Neither calculated nor measured, every value below is a machine-learned model's estimate of what the named method would find. Some random noise has been added.

Note that the ML-HSE06 neutral binding energy (referenced to the two isolated neutral defects, positive if pairing is favoured) for a defect pair in fluorite CeO2 with an interstitial Ti atom next to interstitial W is about 0.4 eV.
Method: ML-r2SCAN; property: interfacial dopant segregation energy; structure: a single O interstitial placed at the Al-on-Ge(111) interface (remark: an idealized interface); value: -2.4 eV.
This section concerns Hf5Ga3 on Si(001) with one S atom in an interstitial position at the interface (remark: an idealized interface), whose bulk-to-interface transfer energy (dopant energy at the best interface site minus that in the semiconductor) in ML-r2SCAN is -3.0 eV.
In ML-HSE06, the complex binding energy (sum of the two neutral formation energies minus that of the neutral pair) associated with SnO2 (P42/mnm) containing substitutional Sb on the O site and the Nb_Sn substitutional defect as nearest neighbours is 0.46 eV.
Entry for F substituting for O immediately neighbouring one Mn atom in an interstitial position in bixbyite Y2O3: ML-HSE06 complex binding energy (sum of the two neutral formation energies minus that of the neutral pair) = -0.3 eV.
With ML-HSE06, the binding energy (drop in energy from two distant neutral defects to one neutral pair) for S on the Ge sublattice with the Si monovacancy as its nearest neighbour in SiGe, ordered as zinc blende (the real alloy is random) is 2.81 eV.
For a defect pair in monoclinic HfO2 with the vanadium interstitial next to S substituting for O, the binding energy (separated minus paired, all defects neutral) at the ML-HSE06 level of theory is 0.3 eV.
For Te substituting for O immediately neighbouring the Te_O substitutional defect in cuprite Cu2O (remark: all defects neutral), the ML-HSE06 pair binding energy is -0.03 eV.
